A fitted model's guesses for real and hypothetical materials.

[ML-r2SCAN+rVV10 with HSE06 band edges] Cs2NaNbS4 (Fddd), Mg on Na's site, in the growth that favours it most (remark: further charges may be stable): defect formation energy with E_F halfway between the VBM and CBM = 0.13 eV